Estimated by a model fitted to DFT

surrogate r2SCAN run on zinc-blende ZnTe (F-43m, cubic), vacancy-assisted diffusion of substitutional Mn on Zn sites, triply negative finished: migration barrier = 1.32 eV
ML-predicted r2SCAN run on monoclinic HfO2 (P21/c, monoclinic), migration of the W interstitial, triply positive finished: migration barrier = 2.81 eV
ML-r2SCAN run on anatase TiO2 (I41/amd, tetragonal), migration of the Co interstitial, singly positive finished: migration barrier = 0.77 eV
ML-predicted r2SCAN run on wurtzite BeO (P63mc, hexagonal), vacancy-assisted diffusion of substitutional C on O sites, doubly negative finished: migration barrier = 5.1 eV
surrogate r2SCAN run on diamond-cubic Si (Fd-3m, cubic), vacancy-assisted diffusion of substitutional Re on Si sites, net charge 0 finished: migration barrier = 2.15 eV
ML-r2SCAN run on zinc-blende InP (F-43m, cubic), migration of the Hf interstitial, net charge 0 finished: migration barrier = 1.35 eV
ML-estimated r2SCAN run on Al2O3 (R-3c), C migration by the vacancy mechanism, corundum, on O's site, paired with a vacancy of O, charge +2 finished: migration barrier = 2.62 eV
estimated r2SCAN run on wurtzite ZnO (P63mc, hexagonal), vacancy-assisted diffusion of substitutional La on Zn sites, singly negative finished: migration barrier = 1.77 eV
ML-estimated r2SCAN run on 3C-SiC (F-43m, cubic), migration of the Y interstitial, triply positive finished: migration barrier = 2.75 eV
surrogate r2SCAN run on rhombohedral YOF (R-3m, rhombohedral), vacancy-assisted diffusion of substitutional Fe on Y sites, doubly positive finished: migration barrier = 3.5 eV
ML-predicted HSE06 run on monoclinic ZrO2 (P21/c, monoclinic), migration of the Ru interstitial, doubly positive finished: migration barrier = 3.34 eV
ML-r2SCAN run on garnet Al5Y3O12 (Ia-3d, cubic), vacancy-assisted diffusion of substitutional Br on O sites, singly positive finished: migration barrier = 3.7 eV
surrogate r2SCAN run on AlN (P63mc), Pd migration by the interstitial mechanism, wurtzite, charge +1 finished: migration barrier = 1 eV
surrogate r2SCAN run on fcc Pt (Fm-3m, cubic), vacancy-assisted diffusion of substitutional Fe on Pt sites finished: migration barrier = 1.34 eV
estimated r2SCAN run on WC-type TaN (P-6m2, hexagonal), vacancy-assisted diffusion of substitutional Sc on N sites finished: migration barrier = 4.68 eV
estimated HSE06 run on zinc-blende AlAs (F-43m, cubic), vacancy-assisted diffusion of substitutional Se on As sites, doubly positive finished: migration barrier = 2.58 eV
estimated r2SCAN run on hexagonal La2O3 (P-3m1, trigonal), migration of the Ni interstitial, singly positive finished: migration barrier = 0.66 eV
ML-r2SCAN run on orthorhombic NiSi (Pnma, orthorhombic), vacancy-assisted diffusion of substitutional Cd on Si sites finished: migration barrier = 1.92 eV
ML-predicted HSE06 run on zircon-type HfSiO4 (I41/amd, tetragonal), migration of the Pd interstitial, net charge +4 finished: migration barrier = 1.33 eV
ML-r2SCAN run on BN (F-43m), Be migration by the interstitial mechanism, zinc-blende, charge 0 finished: migration barrier = 1.34 eV
ML-estimated r2SCAN run on SnO2 (P42/mnm), vanadium migration by the interstitial mechanism, rutile, charge +2 finished: migration barrier = 0.92 eV
ML-predicted r2SCAN run on In2O3 (Ia-3), Ta migration by the vacancy mechanism, bixbyite, on In's site, paired with a vacancy of In, charge -1 finished: migration barrier = 3.13 eV
estimated r2SCAN run on ZrN (Fm-3m), Mg migration by the vacancy mechanism, rock-salt, on Zr's site, paired with a vacancy of Zr finished: migration barrier = 3.67 eV
ML-r2SCAN run on wurtzite GaN (P63mc, hexagonal), migration of the W interstitial, net charge +6 finished: migration barrier = 2.09 eV
surrogate HSE06 run on ordered ferroelectric Hf0.5Zr0.5O2 (Pc, monoclinic), migration of the N interstitial, singly negative finished: migration barrier = 1 eV
surrogate HSE06 run on bulk 2H-WSe2 (P63/mmc, hexagonal), migration of the Ba interstitial, doubly positive finished: migration barrier = 1.59 eV
ML-r2SCAN run on TiSi2 (Fddd), Bi migration by the vacancy mechanism, C54, on Ti's site, paired with a vacancy of Ti finished: migration barrier = 4.31 eV
ML-r2SCAN run on zinc-blende GaAs (F-43m, cubic), migration of the Te interstitial, doubly positive finished: migration barrier = 1.19 eV
ML-HSE06 run on zinc-blende GaP (F-43m, cubic), vacancy-assisted diffusion of substitutional N on P sites, triply positive finished: migration barrier = 2.24 eV
ML-HSE06 run on bulk 2H-MoS2 (P63/mmc, hexagonal), migration of the Br interstitial, triply positive finished: migration barrier = 1 eV
ML-r2SCAN run on zinc-blende CdTe (F-43m, cubic), migration of the Au interstitial, singly positive finished: migration barrier = 0.48 eV
estimated r2SCAN run on bcc Nb (Im-3m, cubic), vacancy-assisted diffusion of substitutional Al on Nb sites finished: migration barrier = 0.98 eV